Approximate values from a learned model for materials that may not exist.

ML-r2SCAN+U run on Na2 O7 Si2 V1 (space group C2/c, #15) (remark: without LO-TO splitting) finished: top optical phonon = 1087 cm⁻¹
ML-r2SCANh run on K2BaThS4 (space group P2/m) (remark: without LO-TO splitting) finished: top optical phonon = 284 cm⁻¹
ML-HSE run on As1 Ga4 P3 (space group Amm2, #38) (remark: without LO-TO splitting) finished: top optical phonon = 383 cm⁻¹
ML-r²SCAN run on Cs2 H1 O8 Rb3 Ta2 (space group R3, #146) (remark: without LO-TO splitting) finished: top optical phonon = 1777 cm⁻¹
ML-r2SCAN+rVV10 run on Ba1 F1 N1 Sr1 (space group R-3m, #166) (remark: without LO-TO splitting) finished: top optical phonon = 419 cm⁻¹
ML-r²SCAN run on Gd4N2Te3 (space group C2/m) (remark: without LO-TO splitting) finished: top optical phonon = 637 cm⁻¹
ML-r²SCAN run on BiVO4 (bismuth vanadium oxide) (space group P4/mbm, #127) (remark: without LO-TO splitting) finished: top optical phonon = 892 cm⁻¹
ML-r²SCAN run on CaZnO2 (calcium zinc oxide) (space group P4/mmm, #123) (remark: without LO-TO splitting) finished: top optical phonon = 464 cm⁻¹
ML-r2SCAN+U run on Sr3Mg2O5 (strontium magnesium oxide) (space group Immm, #71) (remark: without LO-TO splitting) finished: top optical phonon = 597 cm⁻¹
ML-r2SCAN+rVV10 run on Ba2 Ge1 Sb2 (space group P2_1/c, #14) (remark: without LO-TO splitting) finished: top optical phonon = 230 cm⁻¹
ML-r²SCAN run on B1 K1 Li2 S3 (space group Pnma, #62) (remark: without LO-TO splitting) finished: top optical phonon = 902 cm⁻¹
ML-r2SCAN+rVV10 run on GaAl3N4 (space group P-43m) (remark: without LO-TO splitting) finished: top optical phonon = 744 cm⁻¹
ML-HSE run on HfPbO4 (hafnium lead oxide) (space group P2_12_12, #18) (remark: without LO-TO splitting) finished: top optical phonon = 722 cm⁻¹
ML-r2SCAN+U run on Bi2CoSnO6 (bismuth cobalt tin oxide) (space group P1, #1) (remark: without LO-TO splitting) finished: top optical phonon = 635 cm⁻¹
ML-r2SCAN+rVV10 run on NaScCl4 (sodium scandium chloride) (space group Pbcn, #60) (remark: without LO-TO splitting) finished: top optical phonon = 354 cm⁻¹
ML-r2SCAN+U run on MgNiFe2O6 (magnesium nickel iron oxide) (space group Pnnm, #58) (remark: without LO-TO splitting) finished: top optical phonon = 671 cm⁻¹
ML-r²SCAN run on Zr5Pt3 intermetallic (space group P6_3/mcm, #193) (remark: without LO-TO splitting) finished: top optical phonon = 238 cm⁻¹
ML-r²SCAN run on Nb1 O15 P3 Sb2 (space group Cc, #9) (remark: without LO-TO splitting) finished: top optical phonon = 1225 cm⁻¹
ML-r2SCAN+rVV10 run on Ba6 Cl2 H1 N3 (space group P-3m1, #164) (remark: without LO-TO splitting) finished: top optical phonon = 610 cm⁻¹
ML-r²SCAN run on AlVW2O10 (aluminum vanadium tungsten oxide) (space group P-4, #81) (remark: without LO-TO splitting) finished: top optical phonon = 1060 cm⁻¹
ML-r2SCAN+U run on NiV2O6 (nickel vanadium oxide) (space group P-31m, #162) (remark: without LO-TO splitting) finished: top optical phonon = 777 cm⁻¹
ML-r2SCAN+U run on NiMo2O7 (nickel molybdenum oxide) (space group P2/c, #13) (remark: without LO-TO splitting) finished: top optical phonon = 959 cm⁻¹
ML-r2SCAN+rVV10 run on CdC5OMoH5Br2 (space group C2/c) (remark: without LO-TO splitting) finished: top optical phonon = 3204 cm⁻¹
ML-r²SCAN run on Al1 Cs1 O8 Si3 (space group P-1, #2) (remark: without LO-TO splitting) finished: top optical phonon = 1196 cm⁻¹